Estimated by a model fitted to DFT

We ran ML-estimated HSE06 on the 1NN complex of the Be interstitial with a single In vacancy in bixbyite In2O3 and found that its binding energy (positive if they attract) (v_In(0) + Be_i(+2) → v_In–Be_i(+2)) is 1.49 eV.
We ran ML-predicted HSE06 on Mg at a site normally held by Al and a single Li atom replacing Al side by side in theta-Al2O3 in C2/m and found that its complex binding energy with E_F at the conduction band's bottom is -1.07 eV.